# A fitted model's guesses for materials that may not exist

According to ML-r²SCAN, Sb4O4(SO4)(OF)2 (Pca2_1, No. 29) has an electron density of states mass of 2.16 m_e.

According to ML-r2SCAN+rVV10, CdSnP14 (I4/mmm, No. 139) has an electron density of states mass of 2.35 m_e.

At the ML-r²SCAN level, NaLa2CuS4 (Cmcm) shows an electron density of states mass of 1.15 m_e.

At the ML-r²SCAN level, BaSr3Hf8U3TeO32 (C2/m, No. 12) shows an electron density of states mass of 29 m_e.

At the ML-r²SCAN level, BaNaZr2F11 (P-1, No. 2) shows an electron density of states mass of 15.7 m_e.

According to ML-r2SCAN+rVV10, Cs2Sn3O4 (Fmmm, No. 69) has an electron density of states mass of 1.24 m_e.

According to ML-r²SCAN, Li2PdF6 (P321, No. 150) has an electron density of states mass of 20.7 m_e.

At the ML-r2SCAN+rVV10 level, B14H10S5 (P-1, No. 2) shows an electron density of states mass of 4.8 m_e.

At the ML-r²SCAN level, Cu2ZrTeSeS (C2/m, No. 12) shows an electron density of states mass of 1.31 m_e.

At the ML-r²SCAN level, CsK3Sb2O5 (Cm) shows an electron density of states mass of 3.5 m_e.

According to ML-r²SCAN, In2Mg3O6 (Pbam) has an electron density of states mass of 0.30 m_e.

According to ML-r²SCAN, CaCd(O2)2 (P2_1/c, No. 14) has an electron density of states mass of 2.55 m_e.

At the ML-r2SCAN+rVV10 level, C14H16P4 (P-1, No. 2) shows an electron density of states mass of 3.8 m_e.

According to ML-r²SCAN, CsMnPdF5 (Imma) has an electron density of states mass of 5.0 m_e.

At the ML-r2SCAN+rVV10 level, YTlGa2Br6 (R3, No. 146) shows an electron density of states mass of 3.4 m_e.

According to ML-r2SCAN+U, C2B2O5 (P-1, No. 2) has an electron density of states mass of 6.1 m_e.